Output of a DFT surrogate for real and hypothetical materials (not first-principles results).

tetragonal ZrO2(101) covered by Si2N2O(110) / ML-r2SCAN+rVV10 with HSE06 band edges / VBM of the film relative to the substrate 1.4 eV
CuNi2P2S6O2 (111) surface (No. 12), from the bulk band edges / ML-HSE06 hybrid DFT / ionization energy 6.7 eV
Si0.71Ba0.23Ga0.06OxNy glass (N/(N+O) = 0.16) / ML-r2SCAN+rVV10 (remark: a learned potential made the glass) / formation energy per atom -2.7 eV atom⁻¹
VSi3Sb8Se22 (No. 1) / ML-r2SCAN+rVV10 / bulk modulus K 22 GPa
InAs1−xPx (x = 0.8125)/InxAl1−xAs (x = 0.1875) interface grown on InP(001) / ML-HSE06+SOC (remark: this method failed a lab check) / CBM of the second layer relative to the first layer 0.6 eV
CaPd4Bi (F-43m), (110) surface / ML-r2SCAN meta-GGA / E_surf 1.1 J m-2
Te67Ge19As14 glass / ML-r2SCAN+rVV10 (remark: a learned potential made the glass) / density (d) 5.4 g/cm3
C17H15BrO4 (No. 2) / ML-r2SCAN+rVV10 / bulk modulus K 13 GPa
two-layer TaCo2Te2 slab / ML-r2SCAN+rVV10 (remark: this method failed a lab check) / work of separation W_sep 0.38 J m-2
Na2ZnSiSe4 (No. 7) / an ML model of an optimally tuned hybrid with spin-orbit coupling / estimated E_gap 4.2 eV
Y2O3-doped GeO2 glass (9.9 mol% Y2O3) / ML-r2SCAN meta-GGA (remark: a learned potential made the glass) / formation energy per atom -2.3 eV atom⁻¹
KBeNb3O9 (No. 19) / ML-r2SCAN meta-GGA / mh 9 m₀